Rough figures, taken from calculations and perturbed at random

1. ferroelectric orthorhombic HfO₂, nearest-neighbor Sr_{Hf}–Ta_{Hf} pair: approximate HSE06 hybrid DFT (remark: Sr_Hf–Ta_Hf(-7) may not be converged; some electrons of Sr_Hf–Ta_Hf(-7) may be the host's own; some electrons of Ta_Hf(-5) may be the host's own; Ta_Hf(-5) may not be converged) E_bind ((Sr_{Hf}-Ta_{Hf})⁷⁻ from Sr_{Hf}²⁻ + Ta_{Hf}⁵⁻, energy released on pairing) -1.27 eV
2. corundum (Al₂O₃), nearest-neighbor Zr_{Al}–Zr_{Al} pair: approximate HSE06 hybrid DFT E_bind (neutral defects, energy released on pairing) 1.5 eV